Machine-learning estimates, not calculations

ML-predicted hybrid DFT (HSE06) gives a Nb–Li defect pair (Nb(Zn)–Liᵢ) in zincite (ZnO) a pair binding energy (positive = bound) for Nb(Zn)• + Liᵢ• ⇌ (Nb(Zn)–Liᵢ)•• of -0.47 eV.

estimated hybrid DFT (HSE06) gives an Al–Cu defect pair (Al(Y)–Cuᵢ) in bixbyite Y₂O₃ a pair binding energy (positive = bound) for Al(Y)× + Cuᵢ•• ⇌ (Al(Y)–Cuᵢ)•• of 0.92 eV.

surrogate hybrid DFT (HSE06) predicts that a Te–H defect pair (Te(Ge)–Hᵢ) in diamond-cubic Ge (Fd-3m, cubic) has a pair binding energy (positive = bound) for Te(Ge)•• + Hᵢ′ ⇌ (Te(Ge)–Hᵢ)• of 1.3 eV.

ML-estimated hybrid DFT (HSE06) predicts that a Zn–Zr defect pair (Zn(Ga)–Zr(Ga)) in Ga1 In1 O4 Zn1 (P2/m, monoclinic) (an ordered alloy) has a pair binding energy (positive = bound) for Fermi energy at mid-gap of 0.51 eV.

ML-hybrid DFT (HSE06) predicts that a F–P defect pair (F(O)–P(Ti)) in rutile TiO₂ has a pair binding energy (positive = bound) for F(O)• + P(Ti)• ⇌ (F(O)–P(Ti))•• of 0.12 eV.

ML-predicted hybrid DFT (HSE06) gives a Fe–O defect pair (Fe(Al)–Oᵢ) in alpha-Al₂O₃ a pair binding energy (positive = bound) for Fe(Al)• + Oᵢ• ⇌ (Fe(Al)–Oᵢ)•• of 0.03 eV.

ML-hybrid DFT (HSE06) gives a S–Mn defect pair (S(Si)–Mnᵢ) in diamond cubic Si a pair binding energy (positive = bound) for S(Si)• + Mnᵢ• ⇌ (S(Si)–Mnᵢ)•• of 0.78 eV.

ML-hybrid DFT (HSE06) predicts that an Ag–Au defect pair (Ag(Si)–Au(Ge)) in zinc-blende Si₀.₅Ge₀.₅ (an ordered alloy) has a pair binding energy (positive = bound) for neutral defects of 1.13 eV.